Compound; Space group; Method; Refractive index n_c at 589 nm
BaO2; #164; ML-r2SCAN+U+rVV10 shifted to the HSE06 gap; 1.87
Cd2Te3O9; #14; ML-r2SCAN shifted to the HSE06 gap; 2.15
NiCuTaO6; P42nm; ML-r2SCAN+U shifted to the HSE06 gap; 4.15
Rb2RuPaBr6; #148; ML-r2SCAN+rVV10 shifted to the HSE06 gap; 2.06